Values estimated by a neural network for possibly hypothetical materials (not first-principles results)

Calculations on a film of Ca<sub>5</sub>Si<sub>3</sub> on InGaAs<sub>2</sub> (110) with ML-r2SCAN meta-GGA yield an interface energy of -0.71 J/m². Calculations on a film of MoN on GaP (001) with ML-r2SCAN meta-GGA yield an interface energy of -2.08 J/m². Calculations on ScPd3 on ZnO(0001) with ML-r2SCAN meta-GGA yield an interface energy of -1.29 J/m². Calculations on Ni2In on ZnTe(110) with ML-r2SCAN meta-GGA yield an interface energy of 0.49 J/m². With ML-r2SCAN meta-GGA, we obtain for Cd on AlGaSb2(001) an interface energy of 0.44 J/m². Calculations on Ni5Ga3 on diamond(110) with ML-r2SCAN meta-GGA yield an interface energy of 4.01 J/m². Calculations on ScP on GaN(0001) with ML-r2SCAN meta-GGA yield an interface energy of 0.79 J/m². Calculations on ZrRuSi on InAs(110) with ML-r2SCAN meta-GGA yield an interface energy of 0.77 J/m². Calculations on a film of VPt on ZnSe (110) with ML-r2SCAN meta-GGA yield an interface energy of 1.25 J/m². With ML-r2SCAN meta-GGA, we obtain for a film of Co<sub>2</sub>Si on 3C-SiC (001) an interface energy of 1.99 J/m². Calculations on a film of Mg<sub>2</sub>Y on BeTe (001) with ML-r2SCAN meta-GGA yield an interface energy of -0.75 J/m². With ML-r2SCAN meta-GGA, we obtain for a film of TiOs on 4H-SiC (0001) an interface energy of 2.53 J/m². Calculations on TaS2 on BAs(001) with ML-r2SCAN meta-GGA yield an interface energy of 0.52 J/m². Calculations on a film of FeCo<sub>2</sub>Si on GaSb (001) with ML-r2SCAN meta-GGA yield an interface energy of 2.06 J/m². With ML-r2SCAN meta-GGA, we obtain for a film of LaRh<sub>3</sub> on ZnTe (110) an interface energy of -0.40 J/m². Calculations on a film of PtTe on Si (001), with segregated Ge with ML-r2SCAN meta-GGA yield an interface energy of 0.31 J/m². Calculations on a film of Be<sub>2</sub>Fe on InAs (001) with ML-r2SCAN meta-GGA yield an interface energy of 1.73 J/m². With ML-r2SCAN meta-GGA, we obtain for V2H on GaAs(001) an interface energy of 0.84 J/m². With ML-r2SCAN meta-GGA, we obtain for MoIr on ZnSe(110) an interface energy of 1.72 J/m². With ML-r2SCAN meta-GGA, we obtain for a film of ScAs on O-terminated diamond (001) an interface energy of -3.93 J/m². Calculations on VNi2 on SiGe(110) with ML-r2SCAN meta-GGA yield an interface energy of 0.19 J/m². Calculations on a film of NbB<sub>2</sub> on In<sub>2</sub>AsP (001) with ML-r2SCAN meta-GGA yield an interface energy of 1.19 J/m². Calculations on a film of W on CdS (10-10) with ML-r2SCAN meta-GGA yield an interface energy of 1.57 J/m². With ML-r2SCAN meta-GGA, we obtain for a film of VB on CdSe (0001) an interface energy of 1.83 J/m².